SrYAgTe3 (Cmcm) by ML-HSE06+D3 → formation energy -1.4 eV per atom
Lu2Mn2O5 (Pnnm) by ML-r²SCAN+U → formation energy -3.0 eV per atom